Within ML-r2SCAN+rVV10, amorphous (SiO2)0.72(ZnO)0.22(CaO)0.06 (remark: a learned potential made the glass) is found to have an E-modulus of 63 GPa.
amorphous (ZrO2)0.562(HfO2)0.357(La2O3)0.081 was studied in ML-r2SCAN+rVV10 (remark: a learned potential made the glass), where its E-modulus equals 129 GPa.
Within ML-r2SCAN+rVV10, amorphous Zr44Hf30Al20Ta6 oxide (remark: a learned potential made the glass) is found to have an E-modulus of 142 GPa.
Within ML-r2SCAN+rVV10, amorphous Zn72Ga16In12 oxide (remark: a learned potential made the glass) is found to have an E-modulus of 95 GPa.
amorphous Ni69Mg31 oxynitride with 16% N was studied in ML-r2SCAN+rVV10 (remark: a learned potential made the glass), where its E-modulus equals 111 GPa.
Within ML-r2SCAN+rVV10, amorphous (Al2O3)0.643(TeO2)0.261(Ta2O5)0.096 (remark: a learned potential made the glass) is found to have an E-modulus of 126 GPa.
amorphous Si0.47Al0.21Zr0.17B0.15O1.09N0.49 was studied in ML-r2SCAN+rVV10 (remark: a learned potential made the glass), where its E-modulus equals 118 GPa.
Within ML-r2SCAN+rVV10, amorphous Y66Si22Sc12 oxynitride with 5% N (remark: a learned potential made the glass) is found to have an E-modulus of 109 GPa.
Within ML-r2SCAN+rVV10, amorphous (SnO2)0.362(ZnO)0.294(Al2O3)0.13(SiO2)0.215 (remark: a learned potential made the glass) is found to have an E-modulus of 110 GPa.
Within ML-r2SCAN+rVV10, amorphous (TiO2)0.807(Nb2O5)0.136(SiO2)0.057 (remark: a learned potential made the glass) is found to have an E-modulus of 105 GPa.
Within ML-r2SCAN+rVV10, amorphous (TeO2)0.556(HfO2)0.193(SiO2)0.182(Ta2O5)0.07 (remark: a learned potential made the glass) is found to have an E-modulus of 62 GPa.
amorphous (SiO2)0.83(La2O3)0.105(P2O5)0.064 was studied in ML-r2SCAN+rVV10 (remark: a learned potential made the glass), where its E-modulus equals 61 GPa.